## Si8BC8P in P2, No. 3
ML-DFT (r2SCAN) results
remark: without LO-TO splitting
highest zone-center phonon frequency: 974 cm⁻¹

## Si2Lu2S3 in R-3m, No. 166
ML-r2SCAN+rVV10 results
remark: without LO-TO splitting
highest zone-center phonon frequency: 462 cm⁻¹